Surrogate-model predictions for real and hypothetical materials.

- AuIn2(111)–ML WSSe (Se side down) interface: ML-r²SCAN+rVV10 with HSE06 band edges (remark: this method failed a lab check) electron barrier 0.87 eV
- monolayer Bi2Te3 on Bi(01-12): ML-r²SCAN+rVV10 with HSE06 band edges (remark: this method failed a lab check) electron barrier -0.65 eV
- RuO2(110)–ML MoSi2N4 interface: ML-r²SCAN+rVV10 with HSE06 band edges (remark: this method failed a lab check) electron barrier 1.49 eV
- Nb2CS2–ML Bi2Se3 interface: ML-r²SCAN+rVV10 with HSE06 band edges (remark: this method failed a lab check) electron barrier 0.17 eV
- monolayer MoSi2N4 on ZrSiS: ML-r²SCAN+rVV10 with HSE06 band edges (remark: this method failed a lab check) electron barrier 1.26 eV
- Nb(100)–ML WS2 interface: ML-r²SCAN+rVV10 with HSE06 band edges (remark: this method failed a lab check) electron barrier 0.69 eV
- ZrTe2–ML α-In2Se3 (octahedral In down) interface: ML-r²SCAN+rVV10 with HSE06 band edges (remark: this method failed a lab check) electron barrier -0.11 eV
- Fe(110)–ML ZrSe3 interface: ML-r²SCAN+rVV10 with HSE06 band edges (remark: this method failed a lab check) electron barrier 0.15 eV
- monolayer PtTe2 on Sn(100): ML-r²SCAN+rVV10 with HSE06 band edges (remark: this method failed a lab check) electron barrier 0.68 eV
- monolayer h-BN on RuO2(110): ML-r²SCAN+rVV10 with HSE06 band edges (remark: this method failed a lab check) electron barrier 3.91 eV
- NbS2–ML SnS interface: ML-r²SCAN+rVV10 with HSE06 band edges (remark: this method failed a lab check) electron barrier 1.88 eV
- RhTe2–ML ZrNCl interface: ML-r²SCAN+rVV10 with HSE06 band edges (remark: this method failed a lab check) electron barrier 0.50 eV
- NiAl(110)–ML SnSe2 interface: ML-r²SCAN+rVV10 with HSE06 band edges (remark: this method failed a lab check) electron barrier 0.36 eV
- monolayer PdSe2 on Sn(101): ML-r²SCAN+rVV10 with HSE06 band edges (remark: this method failed a lab check) electron barrier 0.69 eV
- Ru(0001)–ML ZrSe3 interface: ML-r²SCAN+rVV10 with HSE06 band edges (remark: this method failed a lab check) electron barrier 0.18 eV
- NiSi2(111)–ML arsenene interface: ML-r²SCAN+rVV10 with HSE06 band edges (remark: this method failed a lab check) electron barrier 0.75 eV
- Y(10-10)–ML α-In2Se3 (octahedral In down) interface: ML-r²SCAN+rVV10 with HSE06 band edges (remark: this method failed a lab check) electron barrier 0.03 eV
- Nb2CS2–ML h-BN interface: ML-r²SCAN+rVV10 with HSE06 band edges (remark: this method failed a lab check) electron barrier 3.98 eV
- monolayer BiOI on RuAl(110): ML-r²SCAN+rVV10 with HSE06 band edges (remark: this method failed a lab check) electron barrier -0.47 eV
- monolayer WSe2 on VN(100): ML-r²SCAN+rVV10 with HSE06 band edges (remark: this method failed a lab check) electron barrier 0.43 eV
- Nb2CS2–ML WSSe (Se side down) interface: ML-r²SCAN+rVV10 with HSE06 band edges (remark: this method failed a lab check) electron barrier 1.97 eV
- Al(111)–ML ZrSe3 interface: ML-r²SCAN+rVV10 with HSE06 band edges (remark: this method failed a lab check) electron barrier 0.32 eV
- monolayer α-In2Se3 (tetrahedral In down) on Ag(111): ML-r²SCAN+rVV10 with HSE06 band edges (remark: this method failed a lab check) electron barrier 0.17 eV
- CoSi2(110)–ML GaTe interface: ML-r²SCAN+rVV10 with HSE06 band edges (remark: this method failed a lab check) electron barrier 0.64 eV